Estimated by a model fitted to DFT

- hexagonal Ti2AlC(0001)/HfO2(010) (Pbca) stack: ML-r2SCAN+rVV10 (remark: this method failed a lab check: work of separation) work of separation W_sep 3.29 J/m2
- cubic YMg(110)/cubic Sr3BiN(110) stack: ML-r2SCAN+rVV10 (remark: this method failed a lab check: work of separation) work of separation W_sep 0.96 J/m2
- cubic YNi2(110)/tetragonal Mo5Si3(110) stack: ML-r2SCAN+rVV10 work of separation W_sep 4.41 J/m2
- cubic Co(110)/rhombohedral RbPrSe2(0001) stack: ML-r2SCAN+rVV10 (remark: this method failed a lab check: work of separation) work of separation W_sep 0.42 J/m2
- Cmcm CaAg(001) on P213 RhSi(110): ML-r2SCAN+rVV10 work of separation W_sep 2.13 J/m2
- rhombohedral NaHF2(01-12)/cubic GeTe(110) stack: ML-r2SCAN+rVV10 work of separation W_sep 0.25 J/m2
- Im-3m Li(100) on Pm-3m TaIr3(100): ML-r2SCAN+rVV10 work of separation W_sep 3.3 J/m2
- hexagonal MoC(10-10)/rhombohedral RbLuSe2(11-20) stack: ML-r2SCAN+rVV10 (remark: this method failed a lab check: work of separation) work of separation W_sep 0.96 J/m2